Estimates for ideal, clean interfaces

crystal, theory, remark, result
P63/mmc Er(10-10) on Fm-3m YB12(100), estimated r2SCAN+rVV10, -, work of interfacial separation 3.94 J m-2
ZrAl₃(101)/Li₃As(101̄0) interface, estimated r2SCAN+rVV10, this method failed a lab check: work of separation, work of interfacial separation 1.19 J m-2
In(101) on top of WSi-terminated W₅Si₃(110), estimated r2SCAN+rVV10, "this method has passed no lab check, and failed one on pairs that react", work of separation (WoS) 2.55 J m-2
Gd₂BiO₂(101)/GaGeTe(0001) interface, estimated r2SCAN+rVV10, this method failed a lab check: work of separation, work of interfacial separation 0.65 J m-2
CsICl₂(101̄1)/InSe(0001) [P6₃/mmc] interface, estimated r2SCAN+rVV10, -, work of interfacial separation 0.18 J m-2
Pt₃Ge₂(001)/YGe(010) interface, estimated r2SCAN+rVV10, -, work of interfacial separation 2.34 J m-2
Zr₂InN(0001)/BiOI(001) interface, estimated r2SCAN+rVV10, this method failed a lab check: work of separation, work of interfacial separation 0.92 J m-2
Ir(111)/PaAs(100) interface, estimated r2SCAN+rVV10, -, work of interfacial separation 4.2 J m-2
Pd₂B(110)/ZrGe(001) interface, estimated r2SCAN+rVV10, -, work of interfacial separation 2.89 J m-2
BaO₂(001)/Ba₂SnO₄(001) interface, estimated r2SCAN+rVV10, -, work of interfacial separation 0.46 J m-2
PbCl₂(100)/cubic GeTe(100) interface, estimated r2SCAN+rVV10, -, work of interfacial separation 0.27 J m-2
Pd(111)/TaN(101̄0) [P6̄m2] interface, estimated r2SCAN+rVV10, -, work of interfacial separation 2.66 J m-2
MoSi₂(110)/ZrGeTe₄(010) interface, estimated r2SCAN+rVV10, this method failed a lab check: work of separation, work of interfacial separation 0.8 J m-2
Li(110) on top of Zr-terminated CaZrO₃(010), estimated r2SCAN+rVV10, this method failed a lab check: a work of adhesion's change between two substrates, work of separation (WoS) 1.19 J m-2
P63/mcm Ti5Si3(10-10) on P3121 GaAsO4(01-12), estimated r2SCAN+rVV10, this method failed a lab check: work of separation, work of interfacial separation 3.98 J m-2
Mo₂GaC(0001)/SrGeTeO₆(112̄0) interface, estimated r2SCAN+rVV10, this method failed a lab check: work of separation, work of interfacial separation 3.28 J m-2
P63/mmc Cr2AlC(0001) on I4/m CsAgO(101), estimated r2SCAN+rVV10, this method failed a lab check: work of separation, work of interfacial separation 0.9 J m-2
cubic ZrO₂(110)/BiOCl(001) interface, estimated r2SCAN+rVV10, -, work of interfacial separation 0.37 J m-2
R-3c LaAlO3(10-11) on P63mc BeO(0001)A, estimated r2SCAN+rVV10, -, work of interfacial separation 3.27 J m-2
Re(0001) on PtSi(011) (MnP structure), estimated r2SCAN+rVV10, "this method has passed no lab check, and failed one on pairs that react", work of separation (WoS) 3.4 J m-2
Pm-3m TbZn(100) on Im-3m Nb(100), estimated r2SCAN+rVV10, -, work of interfacial separation 3.24 J m-2
ZrNi₃(101̄1)/ScB₂(0001) interface, estimated r2SCAN+rVV10, -, work of interfacial separation 5.71 J m-2
Nd₂O₂Te(103)/cubic CdSe(110) interface, estimated r2SCAN+rVV10, -, work of interfacial separation 0.65 J m-2
HfTe₂(0001)/bcc W(111) interface, estimated r2SCAN+rVV10, -, work of interfacial separation 1.55 J m-2